Al0.5625Ga0.4375As0.5Sb0.5/InAs0.625P0.375 on InP(001)
functional: ML-HSE06 with spin–orbit coupling
remark: this method failed a lab check
barrier height for electrons going from Al₀.₅₆₂₅Ga₀.₄₃₇₅As₀.₅Sb₀.₅ to InAs₀.₆₂₅P₀.₃₇₅: -1.01 eV

CaHfO₃–PbSnO₃ heterointerface grown on LaScO₃(001)
functional: an ML model of a dielectric-dependent hybrid with spin–orbit coupling
remark: this method failed a lab check
barrier height for electrons going from CaHfO₃ to PbSnO₃: -2.65 eV

CuGeO₄ [Cmmm]
functional: ML-r2SCAN+rVV10
bulk modulus B: 227 GPa

amorphous Ge₁₈Si₂₁Te₆₁ (at.%)
functional: ML-r2SCAN+rVV10
remark: a learned potential made the glass
density: 4.72 g cm⁻³

Ca₂MnO₆H₆ [P2₁/c]
functional: ML-r2SCAN+U
remark: without LO-TO splitting
maximum zone-center phonon frequency (no LO-TO splitting): 3775 cm^-1

W₂Ga₆Al₇Zr₃ [P4/mmm]
functional: ML-PBEsol
shear modulus: 70 GPa

Sb₂AgS [Cmcm]
functional: ML-r2SCAN
plasma energy: 4.81 eV

Sn₂Sr₃P₄ [P2₁/c], at a temperature of 300 K
functional: ML-r2SCAN+rVV10
κ_L (isotopically pure): 3.8 W/(m K)

amorphous Sr36Al34Th30 oxide
functional: an ML model of a learned potential
density: 4.53 g cm⁻³

amorphous Si₀.₇Mg₀.₂₅Ca₀.₀₅O₁.₁₅₄N₀.₃₆₄
functional: ML-r2SCAN with HSE06's shift
remark: a learned potential made the glass; this method failed a lab check
predicted Tauc gap: 5.56 eV

AgMg(110) on top of MgF₂(101)
functional: ML-r2SCAN+rVV10 with HSE06 band edges
electron Schottky barrier: 2.31 eV

La3InCrS7 [P1], (100) surface
functional: an ML model of the study of adsorption in HSE06+D4 (starting from r2SCAN's structures)
HSE06-D4 E_ad of S: -0.78 eV